{"compound": "BaTiO₃–La₀.₅Bi₀.₅GaO₃ heterointerface grown on NdGaO₃(001)", "method": "an ML model of a dielectric-dependent hybrid + SOC", "remark": "this method failed a lab check", "hole barrier from the first layer into the second [eV]": -0.46}
{"compound": "YScO₃–La₀.₅Bi₀.₅GaO₃ heterointerface grown on SrTiO₃(001)", "method": "an ML model of a dielectric-dependent hybrid + SOC", "remark": "this method failed a lab check", "hole barrier from the first layer into the second [eV]": -0.70}
{"compound": "SrZrO₃–PbZr₀.₅Ti₀.₅O₃ heterointerface grown on KTaO₃(001)", "method": "an ML model of a dielectric-dependent hybrid + SOC", "remark": "this method failed a lab check", "hole barrier from the first layer into the second [eV]": -1.43}
{"compound": "KNb₀.₇₅Sb₀.₂₅O₃–Sr₀.₅Pb₀.₅TiO₃ heterointerface grown on BiLuO₃(001)", "method": "an ML model of a dielectric-dependent hybrid + SOC", "remark": "this method failed a lab check", "hole barrier from the first layer into the second [eV]": -0.74}
{"compound": "KTa₀.₂₅Nb₀.₇₅O₃–Ba₀.₅Ca₀.₅Zr₀.₂₅Hf₀.₇₅O₃ heterointerface grown on NaSbO₃(001)", "method": "an ML model of a dielectric-dependent hybrid + SOC", "remark": "this method failed a lab check", "hole barrier from the first layer into the second [eV]": 0.14}
{"compound": "NaSbO₃–CaZrO₃ heterointerface grown on LaScO₃(001)", "method": "an ML model of a dielectric-dependent hybrid + SOC", "remark": "this method failed a lab check", "hole barrier from the first layer into the second [eV]": -0.08}
{"compound": "Ca₀.₅Pb₀.₅SnO₃–Sr₀.₅Pb₀.₅Hf₀.₅Ti₀.₅O₃ heterointerface grown on SrTiO₃(001)", "method": "an ML model of a dielectric-dependent hybrid + SOC", "remark": "this method failed a lab check", "hole barrier from the first layer into the second [eV]": -0.13}
{"compound": "La₀.₅Y₀.₅ScO₃–Ba₀.₅Sr₀.₅TiO₃ heterointerface grown on SrTiO₃(001)", "method": "an ML model of a dielectric-dependent hybrid + SOC", "remark": "this method failed a lab check", "hole barrier from the first layer into the second [eV]": -0.26}
{"compound": "PbSnO3/Sr0.5Pb0.5SnO3 on SrTiO3(001)", "method": "an ML model of a dielectric-dependent hybrid + SOC", "remark": "this method failed a lab check", "hole barrier from the first layer into the second [eV]": 0.01}
{"compound": "LaGa₀.₇₅Sc₀.₂₅O₃–BiScO₃ heterointerface grown on PbHf₀.₅Sn₀.₅O₃(001)", "method": "an ML model of a dielectric-dependent hybrid + SOC", "remark": "this method failed a lab check", "hole barrier from the first layer into the second [eV]": -0.78}
{"compound": "Ba0.5Ca0.5SnO3/CaZrO3 on La0.5Bi0.5In0.5Y0.5O3(001)", "method": "an ML model of a dielectric-dependent hybrid + SOC", "remark": "this method failed a lab check", "hole barrier from the first layer into the second [eV]": -0.24}
{"compound": "Y0.5Bi0.5InO3/KTa0.75Sb0.25O3 on Ba0.5Ca0.5Sn0.75Ti0.25O3(001)", "method": "an ML model of a dielectric-dependent hybrid + SOC", "remark": "this method failed a lab check", "hole barrier from the first layer into the second [eV]": 1.08}
{"compound": "KTaO3/SrSnO3 on Ba0.5Pb0.5SnO3(001)", "method": "an ML model of a dielectric-dependent hybrid + SOC", "remark": "this method failed a lab check", "hole barrier from the first layer into the second [eV]": 0.55}
{"compound": "PbTiO₃–YAl₀.₅Lu₀.₅O₃ heterointerface grown on SrTiO₃(001)", "method": "an ML model of a dielectric-dependent hybrid + SOC", "remark": "this method failed a lab check", "hole barrier from the first layer into the second [eV]": 1.03}
{"compound": "SrZr0.5Sn0.5O3/YSc0.5In0.5O3 on CaHfO3(001)", "method": "an ML model of a dielectric-dependent hybrid + SOC", "remark": "this method failed a lab check", "hole barrier from the first layer into the second [eV]": -0.71}
{"compound": "NaTaO₃–PbSnO₃ heterointerface grown on CaTiO₃(001)", "method": "an ML model of a dielectric-dependent hybrid + SOC", "remark": "this method failed a lab check", "hole barrier from the first layer into the second [eV]": -1.06}
{"compound": "β-Al0.5Ga1.5O3/β-Al1.25In0.25Ga0.5O3 on β-AlIn0.5Ga0.5O3(010)", "method": "an ML model of a dielectric-dependent hybrid + SOC", "remark": "this method failed a lab check", "hole barrier from the first layer into the second [eV]": 0.24}
{"compound": "β-Al₀.₂₅In₀.₅Ga₁.₂₅O₃–β-Ga₂O₃ heterointerface grown on β-Al₀.₅Ga₁.₅O₃(001)", "method": "an ML model of a dielectric-dependent hybrid + SOC", "remark": "this method failed a lab check", "hole barrier from the first layer into the second [eV]": 0.24}
{"compound": "PbSnO₃–Sr₀.₅Ca₀.₅Sn₀.₇₅Ge₀.₂₅O₃ heterointerface grown on SrTiO₃(001)", "method": "an ML model of a dielectric-dependent hybrid + SOC", "remark": "this method failed a lab check", "hole barrier from the first layer into the second [eV]": 1.19}
{"compound": "KTaO₃–SrSnO₃ heterointerface grown on BiScO₃(001)", "method": "an ML model of a dielectric-dependent hybrid + SOC", "remark": "this method failed a lab check", "hole barrier from the first layer into the second [eV]": 0.54}
{"compound": "β-Al₀.₂₅In₀.₅Ga₁.₂₅O₃–β-Ga₂O₃ heterointerface grown on β-Al₀.₂₅Ga₁.₇₅O₃(010)", "method": "an ML model of a dielectric-dependent hybrid + SOC", "remark": "this method failed a lab check", "hole barrier from the first layer into the second [eV]": 0.18}
{"compound": "KTaO₃–KTa₀.₂₅Nb₀.₇₅O₃ heterointerface grown on SrTiO₃(001)", "method": "an ML model of a dielectric-dependent hybrid + SOC", "remark": "this method failed a lab check", "hole barrier from the first layer into the second [eV]": -0.15}
{"compound": "PbTiO3/KTa0.5Nb0.5O3 on SrTiO3(001)", "method": "an ML model of a dielectric-dependent hybrid + SOC", "remark": "this method failed a lab check", "hole barrier from the first layer into the second [eV]": 1.24}
{"compound": "Ba₀.₅Ca₀.₅Zr₀.₇₅Hf₀.₂₅O₃–La₀.₅Y₀.₅GaO₃ heterointerface grown on KTaO₃(001)", "method": "an ML model of a dielectric-dependent hybrid + SOC", "remark": "this method failed a lab check", "hole barrier from the first layer into the second [eV]": -0.37}
{"compound": "β-(Al₀.₁₂₅Ga₀.₈₇₅)₂O₃–β-Al₁.₂₅In₀.₂₅Ga₀.₅O₃ heterointerface grown on β-Al₁.₂₅Ga₀.₇₅O₃(001)", "method": "an ML model of a dielectric-dependent hybrid + SOC", "remark": "this method failed a lab check", "hole barrier from the first layer into the second [eV]": 0.16}
{"compound": "LaScO3/Ba0.5Ca0.5Zr0.25Hf0.75O3 on LaIn0.5Lu0.5O3(001)", "method": "an ML model of a dielectric-dependent hybrid + SOC", "remark": "this method failed a lab check", "hole barrier from the first layer into the second [eV]": 0.51}
{"compound": "PbZr₀.₂₅Ti₀.₇₅O₃–K₀.₅Na₀.₅Ta₀.₂₅Nb₀.₇₅O₃ heterointerface grown on BaTiO₃(001)", "method": "an ML model of a dielectric-dependent hybrid + SOC", "remark": "this method failed a lab check", "hole barrier from the first layer into the second [eV]": 0.89}
{"compound": "BiGaO₃–Ba₀.₅Pb₀.₅TiO₃ heterointerface grown on KTaO₃(001)", "method": "an ML model of a dielectric-dependent hybrid + SOC", "remark": "this method failed a lab check", "hole barrier from the first layer into the second [eV]": 0.03}
{"compound": "β-AlIn₀.₂₅Ga₀.₇₅O₃–β-Al₁.₅In₀.₂₅Ga₀.₂₅O₃ heterointerface grown on β-In₀.₂₅Ga₁.₇₅O₃(001)", "method": "an ML model of a dielectric-dependent hybrid + SOC", "remark": "this method failed a lab check", "hole barrier from the first layer into the second [eV]": 0.17}
{"compound": "β-AlIn₀.₅Ga₀.₅O₃–β-Al₁.₂₅In₀.₅Ga₀.₂₅O₃ heterointerface grown on β-In₀.₅Ga₁.₅O₃(−201)", "method": "an ML model of a dielectric-dependent hybrid + SOC", "remark": "this method failed a lab check", "hole barrier from the first layer into the second [eV]": 0.13}
{"compound": "BaSnO₃–K₀.₅Na₀.₅SbO₃ heterointerface grown on LaScO₃(001)", "method": "an ML model of a dielectric-dependent hybrid + SOC", "remark": "this method failed a lab check", "hole barrier from the first layer into the second [eV]": -0.17}
{"compound": "β-Al₁.₂₅In₀.₂₅Ga₀.₅O₃–β-(In₀.₁₂₅Ga₀.₈₇₅)₂O₃ heterointerface grown on β-Al₀.₅Ga₁.₅O₃(−201)", "method": "an ML model of a dielectric-dependent hybrid + SOC", "remark": "this method failed a lab check", "hole barrier from the first layer into the second [eV]": -0.27}